{"formula": "PrBiP2S8", "sg": "P-1", "case": "S vacancy", "xc": "ML-HSE06 hybrid DFT", "remark": "further charges may be stable; 4f levels left out", "transition level above valence band (0/-1) [eV]": 2.28}
{"formula": "Na4WO5(111) slab", "sg": "P21/c", "xc": "ML-RPBE", "adsorption energy of H by RPBE [eV]": 0.31}
{"formula": "NbVInC", "sg": "P63mc", "xc": "ML-r2SCAN meta-GGA", "bulk modulus [GPa]": 160}
{"formula": "amorphous Ta76Cu8B16", "xc": "ML-r2SCAN meta-GGA", "remark": "a learned potential made the glass", "formation energy [eV/atom]": 0.00}
{"formula": "Cs3ZnH5(110) slab", "sg": "I4/mcm", "xc": "ML-r2SCAN meta-GGA", "surface energy [J/m²]": 0.22}
{"formula": "MgRuW(SO4)3", "sg": "Cc", "xc": "ML-r2SCAN+U", "hole mass [m_e]": 9.7}
{"formula": "Y2OS2", "sg": "P21/c", "case": "substitutional Mg impurity at the Y site", "xc": "ML-r2SCAN with HSE06 band edges", "remark": "further charges may be stable", "transition level above valence band (0/-1) [eV]": 0.43}
{"formula": "film of Rh3Y on HfO2", "xc": "ML-r2SCAN meta-GGA", "remark": "a learned potential made the glass", "unrelaxed work of separation [J/m²]": 3.00}
{"formula": "Sr3AlP3", "sg": "Pnma", "case": "(120) surface, from the bulk band edges", "xc": "ML-r2SCAN meta-GGA", "ionization potential [eV]": 2.91}
{"formula": "ScGeF7", "sg": "R3m", "xc": "ML-HSE06 hybrid DFT", "electronic permittivity": 2.09}
{"formula": "amorphous Ga28Se72", "xc": "ML-r2SCAN+D3", "remark": "a learned potential made the glass", "estimated gap without tail states [eV]": 1.42}
{"formula": "film of crystalline IrRu on ZrO2", "xc": "ML-r2SCAN meta-GGA", "remark": "a learned potential made the glass; this method failed a lab check", "effective work function [eV]": 4.76}